amorphous Si77Ti23 oxynitride with 7% N | ML-r2SCAN (remark: a learned potential made the glass) | energy of formation per atom: -2.79 eV per atom
Ge3La2O3Pd3Tl in P4/nmm | ML-r2SCAN | predicted band gap Eg: 0.00 eV